Machine-learning estimates, not calculations

formula; method; remark; result
cubic HoN (100) with a cubic K2SnCl6 (110) overlayer; ML-r2SCAN+rVV10; -; ideal work of separation (W_sep) 0.39 J/m2
orthorhombic LaScO3 (100) with a cubic NdPt2 (110) overlayer; ML-r2SCAN+rVV10; this method failed a lab check: work of separation; ideal work of separation (W_sep) 1.75 J/m2
Pm-3n Mo3Ga(110) on P4/nmm LaOF(100); ML-r2SCAN+rVV10; this method failed a lab check: work of separation; ideal work of separation (W_sep) 1.86 J/m2
cubic BeS (100) with a cubic AlP (100) overlayer; ML-r2SCAN+rVV10; -; ideal work of separation (W_sep) 1.48 J/m2
cubic Au (100) with a cubic PrHg (100) overlayer; ML-r2SCAN+rVV10; -; ideal work of separation (W_sep) 2.97 J/m2
orthorhombic SrHfO3 (001) with a cubic HoAuSn (110) overlayer; ML-r2SCAN+rVV10; -; ideal work of separation (W_sep) 1.69 J/m2
Pm-3m YB6(111) on P-3m1 Co2AlSi2(01-11); ML-r2SCAN+rVV10; -; ideal work of separation (W_sep) 2.13 J/m2
cubic DyH2 (111) with a cubic MgAu (110) overlayer; ML-r2SCAN+rVV10; -; ideal work of separation (W_sep) 1.45 J/m2
orthorhombic LaAsTe (101) with a tetragonal Sr2Nb5O9 (001) overlayer; ML-r2SCAN+rVV10; this method failed a lab check: work of separation; ideal work of separation (W_sep) 1.17 J/m2
hexagonal Ti5Si3 (0001) with a hexagonal Pd2Si (0001) overlayer; ML-r2SCAN+rVV10; -; ideal work of separation (W_sep) 3.71 J/m2
Pm-3n Nb3Au(110) on Fm-3m ScB12(110); ML-r2SCAN+rVV10; -; ideal work of separation (W_sep) 5.75 J/m2
cubic Ag2O (110) with a tetragonal Sn (100) overlayer; ML-r2SCAN+rVV10; this method failed a lab check: work of separation; ideal work of separation (W_sep) 1.82 J/m2
tetragonal Ta2Si (211) with a cubic Ni (111) overlayer; ML-r2SCAN+rVV10; -; ideal work of separation (W_sep) 4.64 J/m2
orthorhombic Y4C5 (010) with a hexagonal Ho (0001) overlayer; ML-r2SCAN+rVV10; -; ideal work of separation (W_sep) 2.95 J/m2
tetragonal ScVO4 (100) with a trigonal HfTe2 (0001) overlayer; ML-r2SCAN+rVV10; this method failed a lab check: work of separation; ideal work of separation (W_sep) 0.31 J/m2
Al3Sc (111) bonded to Pd-terminated PdCoO2 (0001); ML-r2SCAN+rVV10; this method has passed no lab check, and failed one on pairs that react; separation work 5.17 J/m2